Estimates for ideal, clean interfaces

tetragonal MoSi2(001) on α-Al(111) by surrogate r²SCAN+rVV10 => work of separation 2.28 J m⁻²
trigonal NiTe2(0001) on orthorhombic InS(010) by surrogate r²SCAN+rVV10 (remark: this method failed a lab check: work of separation) => work of separation 0.35 J m⁻²